A fitted model's guesses for real and hypothetical materials (not calculations).

Ca4 O10 Sn3 (space group Pbca, no. 61) by ML-r²SCAN → birefringence magnitude 0.011
Lu2MnSe4 (space group Fd-3m) by ML-r²SCAN → birefringence magnitude 0.000
BaCa3CdS7 (space group P1) by ML-r2SCAN and r2SCAN+rVV10 → birefringence magnitude 0.148
Ge1 Mo1 O6 Si1 (space group C2/c, no. 15) by ML-HSE → birefringence magnitude 0.114
C₇H₄N₂O₂Se (space group P-1, no. 2) by ML-r2SCAN and r2SCAN+rVV10 → birefringence magnitude 0.619
Au1 Ga3 O6 (space group P-1, no. 2) by ML-HSE → birefringence magnitude 0.313
B1 Bi1 Ni2 O5 (space group Pbam, no. 55) by ML-HSE → birefringence magnitude 0.114
ordered In₀.₈₇₅Ga₀.₁₂₅P (space group F-43m, no. 216) by ML-r2SCAN and r2SCAN+rVV10 → birefringence magnitude 0.000